Surrogate-model predictions (not first-principles results)

Q: What does ML-r2SCAN give for In4Au6K in P-6m2, no. 187?
A: The R(450 nm) is 65.2 %.

Task: estimate the ML-r2SCAN result for In8PtMg2 in P4/mmm, no. 123.
Answer: R(450 nm) 82.1 %

Q: What does ML-r2SCAN give for TiCaB4 in P6/mmm, no. 191?
A: The R(450 nm) is 40.9 %.

Q: What does ML-r2SCAN give for Zn2AgSr5 in P2_1/m, no. 11?
A: The R(450 nm) is 58.8 %.

Task: estimate the ML-r2SCAN+U result for Bi6SbO12 in R-3, no. 148.
Answer: R(450 nm) 17.2 %

Task: estimate the ML-r2SCAN result for MgV3CrGa2Ir9 in Pm.
Answer: R(450 nm) 60.5 %

Task: estimate the ML-r2SCAN result for Ba3CaMg8 in R3m.
Answer: R(450 nm) 54.4 %

Task: estimate the ML-r2SCAN result for SrRhAg2Tl4 in R-3m.
Answer: R(450 nm) 55.0 %